LiCd8Pd6 (11-23) (R-3, no. 148) by ML-DFT-r2SCAN -> work function 4.1 eV
Na2GeSi2O7 (P-1), O vacancy by ML-r2SCAN with HSE06 band edges (remark: further charges may be stable) -> transition level above valence band (0/-1) 5.7 eV
non-crystalline aluminum tantalum hafnium oxide (Ta/(Al+Ta+Hf) = 0.39, Hf/(Al+Ta+Hf) = 0.16) by ML-r2SCAN+rVV10 (remark: a learned potential made the glass) -> formation energy -3.2 eV/atom
NaH2PO2 (1 1 0) (C2/c, no. 15), from the bulk band edges by ML-DFT-HSE06 -> ionization energy 7.5 eV
non-crystalline gallium magnesium tantalum tin oxide (Mg/(Ga+Mg+Ta+Sn) = 0.28, Ta/(Ga+Mg+Ta+Sn) = 0.26, Sn/(Ga+Mg+Ta+Sn) = 0.1) by ML-r2SCAN+rVV10 (remark: a learned potential made the glass) -> formation energy -2.5 eV/atom
BaCa2Fe4Co4O15 (P1, no. 1) by ML-r2SCAN+U -> formation energy -1.9 eV per atom
Co2Ge3S8 (P-4, no. 81), S antisite on the Co site by ML-r2SCAN with HSE06 band edges (remark: further charges may be stable) -> transition level above valence band (0/-1) 1.6 eV
SnF3 (100) on monoclinic HfZrO4 (10-2) [ferroelectric hafnia (210)] by ML-r2SCAN+rVV10 with HSE06 band edges -> valence offset (film less substrate) 0.4 eV
Au3Pt on top of a-SiO2 by ML-DFT-r2SCAN (remark: a learned potential made the glass) -> unrelaxed work of separation 0.1 J/m²
cadmium tin phosphide (CdSnP2) (I-42d, no. 122), P antisite on the Sn site, in the growth environment that most promotes this defect by ML-r2SCAN with HSE06 band edges (remark: further charges may be stable) -> formation energy with Fermi level in mid gap 0.9 eV
gamma-calcium orthogermanate, Ca and Ge on each other's sites, charge: 0 by ML-DFT-r2SCAN -> energy to exchange two nearby atoms 4.0 eV
Y2MgF8 (C2/m) by ML-DFT-r2SCAN -> hole mass 7 m_e
In0.25Ga0.75P/In0.8125Ga0.1875As interface on a (001) InP substrate by ML-HSE06 + SOC (remark: this method failed a lab check) -> hole barrier from the first layer into the second -0.2 eV
La3Rh2Pt7 (R-3m, no. 166), neutral La vacancy, La-rich limit by ML-DFT-r2SCAN -> formation energy 3.9 eV
non-crystalline aluminum tantalum titanium oxide (Ta/(Al+Ta+Ti) = 0.24, Ti/(Al+Ta+Ti) = 0.03) by ML-r2SCAN+rVV10 (remark: a learned potential made the glass) -> Young's modulus 139 GPa
hilgardite-type Pb2B5O9I (0 1 0), from the bulk band edges by ML-DFT-r2SCAN -> ionization energy 6.7 eV
EuSi2/InGaP2 (001) Schottky contact by ML-DFT-r2SCAN -> interface energy -0.4 J/m²
Ag2MnSe3 (C2/c, no. 15) by ML-DFT-r2SCAN -> predicted band gap 0.0 eV
alpha-gadolinium pyrosilicate by ML-DFT-HSE06 -> predicted band gap 6.5 eV
AgDyO2 (R-3m), (10-11) surface, from the bulk band edges by ML-DFT-HSE06 (remark: 4f levels left out) -> ionization energy 4.9 eV
Rb3Y4Cu6O4I13 (Pmma), (001) surface, from the bulk band edges by ML-DFT-HSE06 -> ionization energy 5.5 eV
RaSr23Y15O61(NO3) (R3m, no. 160) by ML-DFT-HSE06 -> predicted band gap 3.9 eV
Zr4PAlSb (Cmcm, no. 63) by ML-DFT-r2SCAN -> plasma frequency 2.5 eV
Ca2ZnIn8 (P4/mmm, no. 123) by ML-DFT-r2SCAN -> predicted band gap 0.0 eV